Formula; Space group; Case; Functional; Specific surface energy [J/m^2]
Hf₃NiN; Cmcm, No. 63; (130) facet; ML-PBEsol; 2.08